Every entry in this file is a machine-learned estimate of what the listed functional would return, not a calculated or measured result. Some random noise has been added.

The work of separation (relaxed separated slabs minus the joined interface, per unit area, with the impurity on its preferred side) for TiAl(101) bonded to HfO2(110) (polar orthorhombic hafnia structure) with 2.1 F atoms per square nanometre in between (remark: not checked against measurements), according to ML-estimated r2SCAN, is 1.5 J/m2.
Q: What is the ML-estimated r2SCAN+rVV10 interfacial work of separation (both surfaces relaxed, impurity retained by the one that binds it more strongly) for the Bi(0001)-on-CuAl2-type Ta2Si(101) interface carrying Mn at an areal density of 7.4 nm^-2 (remark: this method has passed no lab check, and failed one on pairs that react)? A: 2.0 J/m2.
In the case of the Au(111)/C49-type TiSi2(010) interface with 4.0 B atoms per square nanometre (remark: not checked against measurements), the interfacial work of separation (both surfaces relaxed, impurity retained by the one that binds it more strongly) from ML-estimated r2SCAN is about 1.8 J/m².
ML-estimated r2SCAN | an overlayer of Sb(0001) on RuB2(110) (ruthenium diboride structure) with 0.88 ML of H at the buried interface (remark: not checked against measurements) | relaxed interfacial work of separation | 0.4 J/m²
Entry for Sn(100) in contact with ruthenium diboride-type OsB2(210) across an interface containing a sheet density of 4.2e14 F atoms per cm² (remark: not checked against measurements): ML-estimated r2SCAN relaxed work of separation = 0.9 J/m².
